# Surrogate-model predictions for real and hypothetical materials

Formula & Symmetry & System & Theory & Remark & Result \\
\hline
monoclinic CsKHgBr$_{4}$ & P2$_{1}$/m & - & ML-HSE06 & - & estimated electronic band gap 3.39 eV \\
CaNiHf2O6 & C2/c & - & ML-r2SCAN+U & - & m$_{e}$* 11.4 m_e \\
In0.25Ga0.75As0.3125Sb0.6875/In0.8125Al0.1875P on GaAs(001) & - & - & ML-HSE06+SOC & this method failed a lab check & CBO (In$_{0.8125}$Al$_{0.1875}$P − In$_{0.25}$Ga$_{0.75}$As$_{0.3125}$Sb$_{0.6875}$) 0.12 eV \\
orthorhombic Nb$_{2}$O$_{5}$ & Pmmn & - & ML-r2SCAN & without LO-TO splitting & highest optical phonon frequency at Γ 941 cm⁻¹ \\
monoclinic Li$_{3}$C$_{2}$O$_{4}$ & C2/m & chlorine replacing oxygen & ML-r2SCAN with HSE06 band edges & further charges may be stable & charge-state transition level (+1/0) referenced to the VBM 2.30 eV \\
tetragonal PbBrF(001)/cubic La$_{2}$Hf$_{2}$O$_{7}$(110) heterojunction & - & - & ML-r2SCAN+rVV10 with HSE06 band edges & - & VBO (PbBrF − La$_{2}$Hf$_{2}$O$_{7}$) -0.66 eV \\
cubic Mg$_{2}$Ge & Fm$\bar{3}$m & tellurium replacing germanium & ML-HSE06 & further charges may be stable & charge-state transition level (0/-1) referenced to the VBM 0.98 eV \\
non-crystalline Hf$_{0.77}$Zr$_{0.23}$O$_{0.58}$N$_{0.947}$ & - & - & ML-r2SCAN+rVV10 & a learned potential made the glass & density 9.13 g/cc \\
trigonal Ca$_{3}$Cu$_{2}$Zn$_{2}$As$_{4}$ & P$\bar{3}$m1 & lithium replacing zinc & ML-HSE06 & further charges may be stable & charge-state transition level (0/-1) referenced to the VBM 0.01 eV \\
NbRhS$_{4}$ (2L) & - & - & ML-r2SCAN+rVV10 & this method failed a lab check & work of separation 0.343 J/m² \\
Be(0001) on top of rutile-structured MgF$_{2}$(100) & - & - & ML-r2SCAN+rVV10 with HSE06 band edges & - & n-type Schottky barrier 3.46 eV \\
triclinic Mg$_{5}$In$_{2}$BiAu$_{3}$ & P$\bar{1}$ & - & ML-r2SCAN & - & modulus of rigidity (G) 20.0 GPa \\
hexagonal Ta$_{3}$Sb$_{4}$ (13$\bar{4}$0) surface & P6$_{3}$/m & - & ML-r2SCAN & - & E$_{vac}$ − E$_{F}$ 4.50 eV \\
orthorhombic Sr$_{5}$Zr$_{4}$TiO$_{15}$ & Pnn2 & - & ML-r2SCAN & - & effective mass of holes 2.79 m_e \\
diamond(110)–TaC interface & - & - & ML-r2SCAN & - & interface energy per unit area 4.62 J/m² \\
1L WS$_{2}$ with an amorphous Al$_{0.8}$B$_{0.2}$O$_{0.91}$N$_{0.39}$ overlayer & - & - & ML-r2SCAN with hybrid band edges & a learned potential made the glass; this method failed a lab check & conduction band discontinuity (Al$_{0.8}$B$_{0.2}$O$_{0.91}$N$_{0.39}$ relative to WS$_{2}$) 1.85 eV \\
non-crystalline 80.4SnO$_{2}$–8.7P$_{2}$O$_{5}$–10.9HfO$_{2}$ (mol%) & - & - & ML-r2SCAN+rVV10 & a learned potential made the glass & formation energy -2.02 eV/atom \\
P-6m2 MoP(0001) on I4/mmm Ca4As2O(001) & - & - & ML-r2SCAN+rVV10 & this method failed a lab check & work of separation 1.78 J/m² \\
non-crystalline 52La$_{2}$O$_{3}$–48Ta$_{2}$O$_{5}$ (mol%) & - & - & ML-r2SCAN with HSE06's shift & a learned potential made the glass; this method failed a lab check & estimated Tauc band gap 5.10 eV \\
tetragonal SrZn$_{2}$GaPd & P4/nmm & - & ML-r2SCAN & - & unscreened plasma frequency 5.11 eV \\
tetragonal Ag$_{2}$S & P4/nmm & strontium replacing silver & an ML model of the study of a defect (r2SCAN+rVV10, against HSE06's band edges) & further charges may be stable & defect formation energy at mid-gap under the most favorable growth conditions 1.39 eV \\
monoclinic CuMnP$_{2}$Se$_{6}$ & C2 & - & ML-r2SCAN+rVV10 & without LO-TO splitting & highest optical phonon frequency at Γ 481 cm⁻¹ \\
non-crystalline 62.9SiO$_{2}$–24.7TiO$_{2}$–12.4Y$_{2}$O$_{3}$ (mol%) & - & - & an ML model of a learned potential & - & density 3.22 g/cc \\
rhombohedral ZrS$_{2}$ & R$\bar{3}$m & nitrogen replacing sulfur & ML-r2SCAN+rVV10 with HSE06 band edges & further charges may be stable & charge-state transition level (0/-1) referenced to the VBM 0.03 eV \\
trigonal In$_{2}$GeS$_{2}$ & P$\bar{3}$m1 & calculated at 300 K & ML-r2SCAN+rVV10 & - & lattice thermal conductivity κ$_{pure}$ of isotopically pure material 7.8 W/mK \\
Ca9Al10Ag6Pd3 & P63/mmc & - & ML-r2SCAN & - & bulk modulus K 65 GPa \\
In$_{0.1875}$Al$_{0.25}$Ga$_{0.5625}$As/Al$_{0.4375}$Ga$_{0.5625}$As interface, strained to AlAs$_{0.25}$P$_{0.75}$ (001) & - & - & ML-HSE06+SOC & this method failed a lab check & VBO (In$_{0.1875}$Al$_{0.25}$Ga$_{0.5625}$As − Al$_{0.4375}$Ga$_{0.5625}$As) 0.20 eV \\
monoclinic Hf$_{2}$TiS$_{6}$ & C2/m & aluminum replacing titanium & ML-r2SCAN+rVV10 with HSE06 band edges & further charges may be stable & charge-state transition level (0/-1) referenced to the VBM 0.03 eV \\
Y2Pd6Au & P-3m1 & - & ML-r2SCAN & - & unscreened plasma frequency 3.91 eV \\
hexagonal Al$_{2}$(SeO$_{3}$)$_{3}$ & P6$_{3}$/m & - & ML-r2SCAN & without LO-TO splitting & highest optical phonon frequency at Γ 951 cm⁻¹ \\
Y3Ir3Zn & Cmcm & (010) surface & ML-r2SCAN & - & E$_{vac}$ − E$_{F}$ 2.87 eV \\
non-crystalline 46.3In$_{2}$O$_{3}$–19Nb$_{2}$O$_{5}$–34.7ZnO (mol%) & - & - & ML-r2SCAN & a learned potential made the glass & static relative permittivity ε$_{r}$ 18.6 \\